# Estimates from a network trained on simulations for real and hypothetical materials (not simulated directly)

amorphous Ir59Al22Zr12B7 oxynitride with 7% N was studied in ML-r2SCAN+rVV10 (remark: a learned potential made the glass), where its E-modulus equals 105 GPa.
Within ML-r2SCAN+rVV10, amorphous silicon zirconium oxynitride (Si0.91Zr0.09O0.938N0.708) (remark: a learned potential made the glass) is found to have an E-modulus of 142 GPa.
Within ML-r2SCAN+rVV10, amorphous Al43Fe36B21 oxide (remark: a learned potential made the glass) is found to have an E-modulus of 107 GPa.
amorphous Ge18Zr22Se37Te23 was studied in ML-r2SCAN+rVV10 (remark: a learned potential made the glass), where its E-modulus equals 31.3 GPa.
amorphous HfScSiOx (Hf:Sc:Si = 83:12:5) was studied in ML-r2SCAN+rVV10 (remark: a learned potential made the glass), where its E-modulus equals 146 GPa.
amorphous Ni–Ca–W–Si (59 at.% Ni, 25 at.% Ca, 13 at.% W and 3 at.% Si) was studied in ML-r²SCAN (remark: a learned potential made the glass; the modulus is about 15% above a fully relaxed glass's), where its E-modulus equals 67 GPa.
amorphous Zn0.53Ge0.24In0.23Ox was studied in ML-r2SCAN+rVV10 (remark: a learned potential made the glass), where its E-modulus equals 90 GPa.
Within ML-r²SCAN, amorphous Fe53Co22B25 (remark: a learned potential made the glass; the modulus is about 15% above a fully relaxed glass's) is found to have an E-modulus of 190 GPa.
amorphous Zr–Hf–Co (75 at.% Zr, 16 at.% Hf and 9 at.% Co) was studied in ML-r²SCAN (remark: a learned potential made the glass; the modulus is about 15% above a fully relaxed glass's), where its E-modulus equals 67 GPa.
amorphous Zr68N12W20 was studied in ML-r²SCAN (remark: a learned potential made the glass; the modulus is about 15% above a fully relaxed glass's), where its E-modulus equals 104 GPa.
Within ML-r2SCAN+rVV10, amorphous W–Ge–Te (21 at.% W, 16 at.% Ge and 63 at.% Te) (remark: a learned potential made the glass) is found to have an E-modulus of 30.0 GPa.
Within ML-r²SCAN, amorphous Co–Al–W (62 at.% Co, 30 at.% Al and 8 at.% W) (remark: a learned potential made the glass; the modulus is about 15% above a fully relaxed glass's) is found to have an E-modulus of 165 GPa.
Within ML-r2SCAN+rVV10, amorphous SiBNH (atomic ratio Si:B:N:H = 29:37:12:22, ρ = 2.011 g/cm³) (remark: a learned potential made the glass) is found to have an E-modulus of 107 GPa.
Within ML-r²SCAN, amorphous W–Ir–Ti–Hf (57 at.% W, 27 at.% Ir, 9 at.% Ti and 7 at.% Hf) (remark: a learned potential made the glass; the modulus is about 15% above a fully relaxed glass's) is found to have an E-modulus of 196 GPa.
Within ML-r2SCAN+rVV10, amorphous In0.34Sn0.3Al0.19Zr0.17Ox (remark: a learned potential made the glass) is found to have an E-modulus of 125 GPa.
amorphous Sc82Cu12Ge6 oxide was studied in ML-r2SCAN+rVV10 (remark: a learned potential made the glass), where its E-modulus equals 130 GPa.
amorphous silicon-carbon (23 at.% Si and 77 at.% C, ρ = 2.116 g/cm³) was studied in ML-r2SCAN+rVV10 (remark: a learned potential made the glass), where its E-modulus equals 169 GPa.
Within ML-r2SCAN+rVV10, amorphous As34Si66 (remark: a learned potential made the glass) is found to have an E-modulus of 73 GPa.
Within ML-r2SCAN+rVV10, amorphous Zr0.66Si0.27Lu0.07Ox (remark: a learned potential made the glass) is found to have an E-modulus of 114 GPa.
Within ML-r2SCAN+rVV10, amorphous aluminum boron silicon oxynitride (Al0.46B0.3Si0.24O1.302N0.212) (remark: a learned potential made the glass) is found to have an E-modulus of 102 GPa.
Within ML-r2SCAN+rVV10, amorphous Nb0.43P0.25Zn0.18Ga0.14Ox (remark: a learned potential made the glass) is found to have an E-modulus of 64 GPa.
amorphous Co–Fe–Au–P (39 at.% Co, 29 at.% Fe, 28 at.% Au and 4 at.% P) was studied in ML-r²SCAN (remark: a learned potential made the glass; the modulus is about 15% above a fully relaxed glass's), where its E-modulus equals 106 GPa.
Within ML-r2SCAN+rVV10, Si$_{13}$C$_{41}$H$_{46}$ glass (at.%, 1.984 g/cc) (remark: a learned potential made the glass) is found to have an E-modulus of 111 GPa.
amorphous Pb0.58Zr0.42Ox was studied in ML-r2SCAN+rVV10 (remark: a learned potential made the glass), where its E-modulus equals 49.6 GPa.
Within ML-r2SCAN+rVV10, amorphous Hf0.4Nb0.29La0.21Ba0.1Ox (remark: a learned potential made the glass) is found to have an E-modulus of 91 GPa.
Within ML-r2SCAN+rVV10, amorphous Zn54Ge46 oxide (remark: a learned potential made the glass) is found to have an E-modulus of 78 GPa.
amorphous Hf57Si22Al13Co8 oxide was studied in ML-r2SCAN+rVV10 (remark: a learned potential made the glass), where its E-modulus equals 123 GPa.
amorphous Sn–Se (47 at.% Sn and 53 at.% Se) was studied in ML-r2SCAN+rVV10 (remark: a learned potential made the glass), where its E-modulus equals 25.8 GPa.
Within ML-r2SCAN+rVV10, amorphous As–Se–S (22 at.% As, 25 at.% Se and 53 at.% S) (remark: a learned potential made the glass) is found to have an E-modulus of 12.0 GPa.
Within ML-r2SCAN+rVV10, amorphous silicon-boron-carbon-nitrogen (21 at.% Si, 6 at.% B, 66 at.% C and 7 at.% N, ρ = 2.866 g/cm³) (remark: a learned potential made the glass) is found to have an E-modulus of 321 GPa.
amorphous YBOx (Y:B = 51:49) was studied in ML-r2SCAN+rVV10 (remark: a learned potential made the glass), where its E-modulus equals 93 GPa.
Within ML-r2SCAN+rVV10, amorphous silicon zirconium oxynitride (Si0.87Zr0.13ON0.667) (remark: a learned potential made the glass) is found to have an E-modulus of 134 GPa.